Output of a DFT surrogate (not first-principles results)

trigonal EuTc2O8 (No. 164) / ML-r2SCAN+rVV10 / bulk modulus: 30.3 GPa
rhombohedral TlScSe2 (No. 166) / ML-r2SCAN+rVV10 (remark: without LO-TO splitting) / top optical phonon: 261 cm⁻¹
Na(110) on SrO(001) (rock salt structure) / ML-r2SCAN+rVV10 with HSE06 band edges / electron barrier: 1.42 eV
orthorhombic Ti3WRu3 (011) surface (No. 42) / ML-DFT-r2SCAN / work function: 3.86 eV
Rh(111) coating on orthorhombic perovskite-type LaScO3(010) / ML-r2SCAN+rVV10 with HSE06 band edges / electron barrier: 3.49 eV
monolayer GeS on Ru(10-11) / ML-r2SCAN+rVV10 with HSE06 band edges (remark: this method failed a lab check) / electron barrier: 0.79 eV
tetragonal Cr5Si2P (No. 140), neutral phosphorus vacancy defect, P-rich / ML-DFT-r2SCAN / defect formation energy: 3.18 eV
monoclinic FePo3Se7Cl (No. 6) / ML-DFT-HSE06 / estimated band gap: 1.00 eV
cubic Sc3Ru4Sn (No. 229) / ML-DFT-r2SCAN / plasma frequency: 5.09 eV
ZnF2(101)/RbHoS2(0001) interface / ML-r2SCAN+rVV10 (remark: this method failed a lab check) / work of separation: 0.28 J/m²
monoclinic Hf2AuGa3 (001) surface (No. 8) / ML-DFT-r2SCAN / surface energy: 1.37 J/m²
orthorhombic Cs2CaBr4 (011) surface (No. 55) / ML-DFT-r2SCAN / surface energy: 0.16 J/m²
amorphous Hf87Fe13 oxide / ML-r2SCAN+rVV10 (remark: a learned potential made the glass) / Young's modulus: 144 GPa
Al0.63Ca0.37O1.32 glass / ML-r2SCAN+rVV10 (remark: a learned potential made the glass) / formation energy: -3.28 eV/atom
orthorhombic Sc3TaO7 (No. 63) / ML-DFT-HSE06 / electronic permittivity: 4.41
orthorhombic Mg2Zn5Na (041) surface (No. 63) / ML-DFT-r2SCAN / work function: 3.49 eV